# A fitted model's guesses for real and hypothetical materials (not simulated directly)

With ML-r2SCAN+D3, we obtain for amorphous Si0.05Sb0.11Te0.65Se0.19 (remark: a learned potential made the glass) a predicted band gap excluding tail states of 0.99 eV.
With ML-r2SCAN+rVV10 with HSE06 band edges, we obtain for the Pb(001)/InTaO4(010) interface a Schottky barrier to the conduction band of 1.94 eV.
With ML-DFT-r2SCAN, we obtain for the Cd/SiGe(001) metal-semiconductor junction an interfacial energy per unit area (γ_int) of 0.72 J/m².
With ML-DFT-HSE06, we obtain for CuCa2O2F2 (I4/mmm, #139) a predicted electronic band gap of 2.70 eV.
Calculations on TlHPO3(011) surface (P2_1/c, #14) (from the bulk band edges) with ML-DFT-r2SCAN yield a valence band maximum below the vacuum level of 6.30 eV.
With ML-DFT-r2SCAN, we obtain for amorphous Zr58Nb42 oxide (remark: a learned potential made the glass) a dielectric constant κ (static) of 23.6.
Calculations on Ga2Sc5Te2 (Cmce, #64) with ML-DFT-r2SCAN yield a predicted electronic band gap of 0.00 eV.
Calculations on tellurium at the sulfur position (TeS) in Rh2BaGe4S6 (Pbca, #61) (in the growth that favours it most) with ML-r2SCAN with HSE06 band edges (remark: further charges may be stable) yield a formation energy with the Fermi level at midgap of 0.39 eV.
With ML-DFT-r2SCAN, we obtain for RhSbS (P2_13, #198) an electron band mass of 2.34 m0.
With ML-DFT-r2SCAN, we obtain for Al4CdAs4S (C2/c, #15) a G of 35.9 GPa.
With ML-DD-r2SCANH with spin-orbit coupling, we obtain for SrPSe (Pnma, #62) a predicted electronic band gap of 1.85 eV.
Calculations on the Ta/6H-SiC(000-1) metal-semiconductor junction with ML-r2SCAN with HSE06 band edges (remark: this method failed a lab check) yield a Schottky barrier to the conduction band of 0.57 eV.
With an ML model of a dielectric-dependent hybrid with spin–orbit coupling, we obtain for PbHf0.75Sn0.25O3/KNbO3 (substrate: SrTiO3(001)) (remark: this method failed a lab check) a valence band step from KNbO3 to PbHf0.75Sn0.25O3 of 0.86 eV.
With ML-DFT-r2SCAN, we obtain for Dy3SiO2 (Immm, #71) a ΔEf of -2.41 eV atom⁻¹.
Calculations on Ba6Sr4Hg5Te5O30 (Immm) with ML-DFT-r2SCAN yield a G of 42.4 GPa.
With ML-DFT-r2SCAN, we obtain for Ti2ScB6(20-21) surface (P6/mmm, #191) a work function Φ of 4.09 eV.
With an ML model of a dielectric-dependent hybrid with spin–orbit coupling, we obtain for PbTiO3/BaSnO3 (substrate: KNbO3(001)) (remark: this method failed a lab check) a conduction band step from PbTiO3 to BaSnO3 of -0.40 eV.
Calculations on BeZnO2(010) surface (Pna2_1, #33) with ML-DFT-r2SCAN yield a valence band maximum below the vacuum level of 6.58 eV.
With ML-r2SCAN+U, we obtain for AuCu24Dy4Na3O32 (Im-3, #204) a ΔEf of -1.31 eV atom⁻¹.
With ML-DFT-r2SCAN, we obtain for PtHfSr (R32, #155) a ΔEf of -0.72 eV atom⁻¹.
Calculations on the (111) surface of La2TeWO7 (Fd-3m) with ML-DFT-r2SCAN yield an E_ads of OH (r2SCAN) of -0.80 eV.
Calculations on CsAgZrCl6 (P-31c) with ML-DFT-HSE06 yield a predicted electronic band gap of 4.01 eV.
With ML-DFT-r2SCAN, we obtain for a neutral nitrogen monovacancy (VN) in Ca5N3 (C2/m, #12) (N-rich) a formation enthalpy of 2.24 eV.
Calculations on molybdenum at the vanadium position (Mo_{V}) in VCuO3 (R-3, #148) with an ML model of the study of a defect (r2SCAN, against HSE06's band edges) (remark: further charges may be stable) yield a defect formation energy at mid-gap under the most favorable growth conditions of 0.17 eV.